Gd5Si3 contact to AlGaN2(0001) by ML-r2SCAN with HSE06 band edges (remark: this method failed a lab check; 4f levels left out) => p-type SBH 3.32 eV
MoNi3 on ZnTe(001) by ML-r2SCAN with HSE06 band edges (remark: this method failed a lab check) => p-type SBH 0.52 eV
PdTe contact to GaN(10-10) by ML-r2SCAN with HSE06 band edges (remark: this method failed a lab check) => p-type SBH 1.79 eV
Ca5Si3 contact to AlN(10-10) by ML-r2SCAN with HSE06 band edges (remark: this method failed a lab check) => p-type SBH 3.13 eV
Sc5Si3 contact to SiGe(001) by ML-r2SCAN with HSE06 band edges (remark: this method failed a lab check) => p-type SBH 0.66 eV
ErSb on Si(111) by ML-r2SCAN with HSE06 band edges (remark: this method failed a lab check; 4f levels left out) => p-type SBH 0.68 eV
NiSb contact to c-BN(001) by ML-r2SCAN with HSE06 band edges (remark: this method failed a lab check) => p-type SBH 2.53 eV
YSe on AlGaAs2(110) by ML-r2SCAN with HSE06 band edges (remark: this method failed a lab check) => p-type SBH 0.68 eV
ScPt contact to BAs(001) by ML-r2SCAN with HSE06 band edges (remark: this method failed a lab check) => p-type SBH 0.66 eV
MoIr contact to CdS(000-1) by ML-r2SCAN with HSE06 band edges (remark: this method failed a lab check) => p-type SBH 1.79 eV
ScCo contact to H-terminated diamond(110) by ML-r2SCAN with HSE06 band edges (remark: this method failed a lab check) => p-type SBH 0.88 eV
Pt2Sn3 contact to H-terminated diamond(111) by ML-r2SCAN with HSE06 band edges (remark: this method failed a lab check) => p-type SBH 0.53 eV
Er2Pt contact to 6H-SiC(0001) by ML-r2SCAN with HSE06 band edges (remark: this method failed a lab check; 4f levels left out) => p-type SBH 1.86 eV
Hf2Ga3 on Si(001) by ML-r2SCAN with HSE06 band edges (remark: this method failed a lab check) => p-type SBH 0.81 eV
ZrAl3 contact to Ga2AsP(110) by ML-r2SCAN with HSE06 band edges (remark: this method failed a lab check) => p-type SBH 0.88 eV
CrB on CdZnTe2(001) by ML-r2SCAN with HSE06 band edges (remark: this method failed a lab check) => p-type SBH 0.64 eV
Pd2Ga contact to CdTe(110) by ML-r2SCAN with HSE06 band edges (remark: this method failed a lab check) => p-type SBH 1.00 eV
YIr on AlN(10-10) by ML-r2SCAN with HSE06 band edges (remark: this method failed a lab check) => p-type SBH 2.98 eV
Nb5Si3 contact to CdS(10-10) by ML-r2SCAN with HSE06 band edges (remark: this method failed a lab check) => p-type SBH 1.98 eV
TiAl3 contact to β-Ga2O3(100) by ML-r2SCAN with HSE06 band edges (remark: this method failed a lab check) => p-type SBH 4.22 eV
YAu contact to InGaP2(110) by ML-r2SCAN with HSE06 band edges (remark: this method failed a lab check) => p-type SBH 1.06 eV
PtGe2 contact to diamond(110) by ML-r2SCAN with HSE06 band edges (remark: this method failed a lab check) => p-type SBH 1.04 eV
PdCu contact to GaSb(110) by ML-r2SCAN with HSE06 band edges (remark: this method failed a lab check) => p-type SBH 0.20 eV
NbNi3 contact to N-terminated diamond(111) by ML-r2SCAN with HSE06 band edges (remark: this method failed a lab check) => p-type SBH 3.75 eV
PdCu3 contact to AlSb(001) by ML-r2SCAN with HSE06 band edges (remark: this method failed a lab check) => p-type SBH 0.61 eV
ZrB12 contact to BP(001) by ML-r2SCAN with HSE06 band edges (remark: this method failed a lab check) => p-type SBH 0.95 eV
HfCo contact to AlGaN2(0001) by ML-r2SCAN with HSE06 band edges (remark: this method failed a lab check) => p-type SBH 3.06 eV
YPt3 contact to c-BN(110) by ML-r2SCAN with HSE06 band edges (remark: this method failed a lab check) => p-type SBH 3.04 eV
Ta3B4 on β-Ga2O3(001) by ML-r2SCAN with HSE06 band edges (remark: this method failed a lab check) => p-type SBH 3.94 eV
CrP2 contact to InP(001) by ML-r2SCAN with HSE06 band edges (remark: this method failed a lab check) => p-type SBH 0.95 eV
V2C contact to Si(111), with interfacial As by ML-r2SCAN with HSE06 band edges (remark: this method failed a lab check) => p-type SBH 0.69 eV
Sn contact to c-BN(001) by ML-r2SCAN with HSE06 band edges (remark: this method failed a lab check) => p-type SBH 2.69 eV